Estimates for ideal, clean interfaces

Q: What does ML-predicted r²SCAN+rVV10 give for the rhombohedral As(0001)/body-centered tetragonal In(110) interface?
A: The work of interfacial separation is 0.5 J m-2.

Task: estimate the ML-predicted r²SCAN+rVV10 result for the orthorhombic BaH2(100)/cubic Ba2MgWO6(100) interface.
Answer: work of interfacial separation 1.8 J m-2

Q: What does ML-predicted r²SCAN+rVV10 give for the cubic CoAl(110)/orthorhombic Na2PtO2(010) interface (remark: this method failed a lab check: work of separation)?
A: The work of interfacial separation is 1.3 J m-2.

Task: estimate the ML-predicted r²SCAN+rVV10 result for the monoclinic Pd7Se2(10-1)/tetragonal BiOBr(001) interface (remark: this method failed a lab check: work of separation).
Answer: work of interfacial separation 0.6 J m-2

Task: estimate the ML-predicted r²SCAN+rVV10 result for the cubic RuAl(110)/tetragonal InGaAs2(100) [zincblende (110)] interface (remark: this method failed a lab check: work of separation).
Answer: work of interfacial separation 2.3 J m-2

Q: What does ML-predicted r²SCAN+rVV10 give for Fm-3m HgPo(100) on P42/mnm RuO2(101)?
A: The work of interfacial separation is 0.9 J m-2.

Task: estimate the ML-predicted r²SCAN+rVV10 result for P6/mmm VB2(10-11) on R-3m RbTbS2(10-14) (remark: this method failed a lab check: work of separation).
Answer: work of interfacial separation 0.8 J m-2

Q: What does ML-predicted r²SCAN+rVV10 give for the cubic LaPt2(100)/hexagonal CrSb(10-10) interface?
A: The work of interfacial separation is 2.1 J m-2.

Q: What does ML-predicted r²SCAN+rVV10 give for the orthorhombic CaAg(001)/monoclinic Pt3Si(10-1) interface?
A: The work of interfacial separation is 2.7 J m-2.

Q: What does ML-predicted r²SCAN+rVV10 give for the cubic TiIr3(100)/bcc W(110) interface?
A: The work of interfacial separation is 6.3 J m-2.

Q: What does ML-predicted r²SCAN+rVV10 give for P6/mmm TaB2(10-11) on R-3 Ba2BiSbO6(11-20) (remark: this method failed a lab check: work of separation)?
A: The work of interfacial separation is 1.8 J m-2.

Task: estimate the ML-predicted r²SCAN+rVV10 result for an AgMg(110) coating on Nb2C(0001) (remark: this method has passed no lab check, and failed one on pairs that react).
Answer: work of separation (WoS) 3.2 J m-2

Q: What does ML-predicted r²SCAN+rVV10 give for the fcc Ag(100)/C15 LuIr2(110) interface?
A: The work of interfacial separation is 2.7 J m-2.

Task: estimate the ML-predicted r²SCAN+rVV10 result for a Pt(001) coating on Ca-terminated CaSnO3(010) (remark: this method failed a lab check: a work of adhesion's change between two substrates).
Answer: work of separation (WoS) 1.6 J m-2

Task: estimate the ML-predicted r²SCAN+rVV10 result for the cubic LaCd(111)/cubic BaF2(111) interface (remark: this method failed a lab check: work of separation).
Answer: work of interfacial separation 0.6 J m-2

Task: estimate the ML-predicted r²SCAN+rVV10 result for I4/mcm Ta2Si(112) on Pm-3m LaB6(111).
Answer: work of interfacial separation 2.9 J m-2

Task: estimate the ML-predicted r²SCAN+rVV10 result for the pyrite-type PdAs2(110)/hexagonal NiAs(10-11) interface.
Answer: work of interfacial separation 1.8 J m-2

Q: What does ML-predicted r²SCAN+rVV10 give for the tetragonal HfSiS(001)/tetragonal Sm2O2Te(102) interface (remark: this method failed a lab check: work of separation)?
A: The work of interfacial separation is 0.5 J m-2.

Q: What does ML-predicted r²SCAN+rVV10 give for the bcc Li(110)/orthorhombic ScAlN2(010) [wurtzite (10-10)] interface (remark: this method failed a lab check: work of separation)?
A: The work of interfacial separation is 1.5 J m-2.

Task: estimate the ML-predicted r²SCAN+rVV10 result for Im-3m Ta(111) on P63/mmc Tc(10-10).
Answer: work of interfacial separation 5.2 J m-2

Q: What does ML-predicted r²SCAN+rVV10 give for the hexagonal Zr3Al3C5(0001)/bcc Na(111) interface?
A: The work of interfacial separation is 1.4 J m-2.

Q: What does ML-predicted r²SCAN+rVV10 give for an Y(0001) coating on rutile-type TiO2(100) (remark: this method failed a lab check: a work of adhesion's change between two substrates)?
A: The work of separation (WoS) is 2.6 J m-2.

Task: estimate the ML-predicted r²SCAN+rVV10 result for the tetragonal CuGaSe2(110)/cubic CsPbCl3(110) interface.
Answer: work of interfacial separation 0.4 J m-2

Task: estimate the ML-predicted r²SCAN+rVV10 result for the cubic CoGa(110)/cubic Li2S(111) interface (remark: this method failed a lab check: work of separation).
Answer: work of interfacial separation 0.5 J m-2